Neither calculated nor measured, every value below is a machine-learned model's estimate of what the named method would find. Some random noise has been added.

For Al on Ge's site next to Pt on Ge's site in diamond-cubic Ge (Fd-3m), the complex binding energy (neutral defects, energy cost of separating the pair) expected from ML-hybrid DFT (HSE06) is 0.3 eV.
At the ML-hybrid DFT (HSE06) level, the trap binding energy (last interstitial only, all species neutral, positive if trapped) for a single Au interstitial attached to a vacancy whose nearest neighbours include one P in germanium is 4.7 eV.
According to ML-hybrid DFT (HSE06), the total complex binding energy (summed formation energies of the neutral constituents minus that of the neutral cluster) for a vacancy whose nearest neighbours include one Sn and two Ga in diamond cubic Si (Fd-3m) equals 3.9 eV.
Property: binding energy (positive if they attract) (between neutral defects); system: the titanium–platinum complex (Ti_Ge–Pt_i) in germanium; ML-hybrid DFT (HSE06) value: 2.2 eV.
Checked the ML-hybrid DFT (HSE06) interstitial trapping energy (energy before capture minus energy after, neutral charge states throughout) for interstitial B trapped by the vacancy-centred SV cluster in germanium and got about 4.6 eV.
